crystal & space group & functional & remark & predicted band-gap energy [eV] \\
\hline
monoclinic AgSnF$_5$·H$_2$O & Pc & ML-HSE06 & - & 3.9 \\
orthorhombic Ac$_2$Sb$_3$O$_9$H$_3$ & Pnma & ML-HSE06 & - & 3.9 \\
triclinic AgNbO$_4$ & P-1 & ML-HSE06 & - & 1.7 \\
hexagonal Ga$_5$O$_6$As & P6$_4$22 & ML-HSE06 & - & 2.3 \\
orthorhombic CNSOF$_5$ & Pnma & ML-DD-RSH-CAM with spin-orbit coupling & - & 10.4 \\
orthorhombic AlTi(BO$_3$)$_2$ & Pna2$_1$ & ML-HSE06 & - & 2.9 \\
rhombohedral Li$_3$GeS$_2$ & R-3m & ML-HSE06 & - & 0.8 \\
hexagonal GeSi$_2$N$_4$ & P6$_3$/mmc & ML-evGW0 & - & 5.3 \\
monoclinic KSmZrSe$_4$ & P2/c & ML-DD-RSH-CAM & 4f levels left out & 2.3 \\
orthorhombic Cd(BF$_4$)F & Amm2 & ML-HSE06 & - & 6.9 \\
orthorhombic Hf$_3$Ni$_4$Co & Pmmm & ML-HSE06 & - & 0.0 \\
triclinic LiRaP$_3$O$_9$ & P-1 & ML-HSE06 & - & 7.4 \\
triclinic SrBaPrSbO$_6$ & P-1 & ML-HSE06 & 4f levels left out & 5.6 \\
tetragonal BaPdN & P4$_2$/mmc & ML-HSE06 & - & 0.0 \\
triclinic Ho$_3$Te$_4$Au$_3$I$_{10}$ & P1 & ML-HSE06 & 4f levels left out & 1.5 \\
trigonal Co$_2$SnF$_6$ & P-31m & ML-HSE06 & - & 4.3 \\